Estimates for ideal, clean interfaces

1. PbZrO₃(100)/Ca₃BiN(110) interface: ML-predicted r²SCAN+rVV10 separation work 2.1 J m-2
2. hexagonal NbN(101̄0)/ZrPtGe(101) interface: ML-predicted r²SCAN+rVV10 separation work 2.2 J m-2
3. PdTe₂(0001)/NbTe₄(100) interface: ML-predicted r²SCAN+rVV10 separation work 0.4 J m-2
4. ZrC(100)/Pt(100) interface: ML-predicted r²SCAN+rVV10 separation work 4 J m-2
5. V₂AlC(0001)/Ta₂B(101) interface: ML-predicted r²SCAN+rVV10 separation work 4.9 J m-2
6. fcc Co(111)/Po(100) interface: ML-predicted r²SCAN+rVV10 separation work 1.8 J m-2
7. LiI(111)/Bi₂O₃(101̄) interface: ML-predicted r²SCAN+rVV10 separation work 0.6 J m-2
8. Ir(111)/InBi(102) interface: ML-predicted r²SCAN+rVV10 separation work 2.4 J m-2
9. Al(110)/Ba₂MgWO₆(110) interface: ML-predicted r²SCAN+rVV10 (remark: this method failed a lab check: work of separation) separation work 1.6 J m-2
10. MoB₂(101̄4)/SnS(100) interface: ML-predicted r²SCAN+rVV10 (remark: this method failed a lab check: work of separation) separation work 0.9 J m-2
11. P-6m2 TaN(10-10) on Fm-3m LaSb(100): ML-predicted r²SCAN+rVV10 separation work 1.2 J m-2
12. TiSi(001)/As(0001) interface: ML-predicted r²SCAN+rVV10 separation work 1.4 J m-2
13. Ni(111) on ScPO4(100) (zircon structure): ML-predicted r²SCAN+rVV10 (remark: this method failed a lab check: a work of adhesion's change between two substrates) ideal work of separation (W_sep) 0.9 J m-2
14. P4/nmm BiOI(001) on I-42d CaGeN2(001): ML-predicted r²SCAN+rVV10 separation work 0.4 J m-2
15. V₃Sn(100)/CdO(100) interface: ML-predicted r²SCAN+rVV10 (remark: this method failed a lab check: work of separation) separation work 2.5 J m-2
16. Cu₃Au(111)/BaWO₄(101) interface: ML-predicted r²SCAN+rVV10 (remark: this method failed a lab check: a work of adhesion's change between two substrates) ideal work of separation (W_sep) 0.5 J m-2
17. Al(110)/Ni(100) interface: ML-predicted r²SCAN+rVV10 separation work 4.2 J m-2
18. NbSi₂(0001)/Ba₂ZnN₂(001) interface: ML-predicted r²SCAN+rVV10 (remark: this method failed a lab check: work of separation) separation work 1.6 J m-2
19. MgSe₂(100)/BeO(112̄0) interface: ML-predicted r²SCAN+rVV10 separation work 0.4 J m-2
20. Yb₃Si₅(101̄1)/TaNi₂(001) interface: ML-predicted r²SCAN+rVV10 separation work 3.3 J m-2
21. Sc₅Ge₃(0001)/ZrTe(112̄0) interface: ML-predicted r²SCAN+rVV10 separation work 2.1 J m-2
22. P63/mmc Mg(0001) on Pm-3m TiRe(110): ML-predicted r²SCAN+rVV10 separation work 2.9 J m-2
23. TmIn₃(110)/Pd₃B(001) interface: ML-predicted r²SCAN+rVV10 separation work 2.8 J m-2
24. ThSe(100)/LaYO₃(100) interface: ML-predicted r²SCAN+rVV10 (remark: this method failed a lab check: work of separation) separation work 1.1 J m-2